ML-r2SCAN meta-GGA predicts that a-ZrO2 with a Ta3Be overlayer (remark: a learned potential made the glass) has an unrelaxed work of adhesion of 3.69 J/m².